{"compound": "cubic MgCd3Te4", "space_group": "P-43m, cubic", "system": "Li on the Cd site (Li_Cd)", "method": "ML-DFT-HSE06", "remark": "further charges may be stable", "transition level above valence band (0/-1) [eV]": 0.11}
{"compound": "tetragonal K2SeBr6", "space_group": "P4/mnc, tetragonal", "system": "O on the Br site (O_Br)", "method": "ML-r²SCAN+rVV10 with HSE06 band edges", "remark": "further charges may be stable", "transition level above valence band (0/-1) [eV]": 1.19}
{"compound": "orthorhombic Cs2MnS2", "space_group": "Ibam, orthorhombic", "system": "antisite S on the Mn sublattice (S_Mn)", "method": "ML-r²SCAN+rVV10 with HSE06 band edges", "remark": "further charges may be stable", "transition level above valence band (0/-1) [eV]": 1.64}
{"compound": "tetragonal NH4CsI2", "space_group": "I41/amd, tetragonal", "system": "antisite N on the H sublattice (N_H)", "method": "ML-DFT-HSE06", "remark": "further charges may be stable", "transition level above valence band (0/-1) [eV]": 3.30}